# Properties predicted by machine learning for possibly hypothetical materials

crystal & method & remark & dens. [g cm⁻³] \\
\hline
Sr$_{0.6}$Ta$_{0.17}$Bi$_{0.12}$La$_{0.11}$O$_{1.37}$ glass & ML-r²SCAN+rVV10 & a learned potential made the glass & 5.97 \\
amorphous Mg66S17La17 oxide & ML-r²SCAN+rVV10 & a learned potential made the glass & 3.90 \\